Learned estimates of DFT results (not calculations)

With ML-r2SCAN+rVV10 with HSE06 band edges, we obtain for H vacancy in SrRuH8 (P3) (remark: further charges may be stable) a transition level ε(+/0) measured from the VBM of 2.64 eV.
With ML-DD-RSH-CAM, we obtain for Br substituting for Se (Br_Se) in AgMg2InSe4 (I-42m) (remark: further charges may be stable) a transition level ε(+/0) measured from the VBM of 2.73 eV.
With ML-r2SCAN with HSE06 band edges, we obtain for the Zn self-interstitial (Zn_i) in Zn(IO3)2 (Pa-3) (remark: further charges may be stable) a transition level ε(+/0) measured from the VBM of 2.88 eV.
Calculations on Tm substituting for Cd (Tm_Cd) in CdO (P63mc) with ML-DD-RSH-CAM (remark: further charges may be stable; 4f levels left out) yield a transition level ε(+/0) measured from the VBM of 1.66 eV.